Properties predicted by machine learning for known or invented materials (not first-principles results).

- ZnBe2O3 (zinc beryllium oxide) (Imm2): ML-r2SCAN estimated band gap Eg 4.14 eV
- amorphous Al2O3 covered by crystalline SrV: ML-r2SCAN (remark: a learned potential made the glass; this method failed a lab check) EWF 3.17 eV
- amorphous Si72B22Ca6 oxynitride with 6% N: ML-r2SCAN (remark: a learned potential made the glass) static dielectric constant 4.46
- Er2Si (erbium silicide) (I4/mcm), (312) slab: ML-LDA WF 3.49 eV